Q: What does ML-PBEsol give for orthorhombic La$_{3}$Au$_{2}$Sn$_{3}$ (130) [Cmcm, no. 63]?
A: The WF is 3.5 eV.

Q: What does ML-r2SCAN+rVV10 with HSE06 band edges give for F-43m ZnS(100) on I-42d CuInSe2(110)?
A: The VBO (ZnS − CuInSe$_{2}$) is -1.1 eV.

Task: estimate the ML-r2SCAN+rVV10 with HSE06 band edges result for Ia-3d Y3Al5O12(110) on R-3m NaLuS2(10-14), fit 2.
Answer: VBO (Y$_{3}$Al$_{5}$O$_{12}$ − NaLuS$_{2}$) -2.2 eV

Q: What does ML-r2SCAN+rVV10 give for a film of Mg$_{2}$Si(110) [Fm$\bar{3}$m] on RuSb$_{2}$(110) [Pnnm] (remark: this method failed a lab check)?
A: The work of separation W$_{sep}$ is 1.4 J/m2.

Q: What does ML-r2SCAN give for a dilute Mn solute in Pd [Fm-3m]?
A: The enthalpy of solution from the pure element is -1.6 eV.

Q: What does ML-HSE06 give for U6FeSr5Ba12O36 [No. 2]?
A: The predicted bandgap is 2.5 eV.

Task: estimate the ML-r2SCAN with HSE06 band edges result for the SiGe(110)/Ta$_{5}$Si$_{3}$ interface (remark: this method failed a lab check).
Answer: Schottky barrier height for electrons 0.6 eV

Q: What does ML-r2SCAN give for ZrCoZn2 [Cmcm]?
A: The B$_{0}$ is 120 GPa.